Surrogate-model predictions

With surrogate r²SCAN+rVV10, we obtain for Pm-3n V3Si(100) covered by R3m NiS(10-11) a work of separation of 4.04 J/m².
Calculations on C2/c Ta2O5(100) covered by P-62m CaP(10-10) with surrogate r²SCAN+rVV10 yield a work of separation of 1.43 J/m².
Calculations on I4/mcm Cr5B3(101) covered by Pm-3m HoTl(110) with surrogate r²SCAN+rVV10 yield a work of separation of 3.56 J/m².
Calculations on P-3m1 Ta2C(01-11) covered by Pm-3m ScAl3(110) with surrogate r²SCAN+rVV10 yield a work of separation of 3.37 J/m².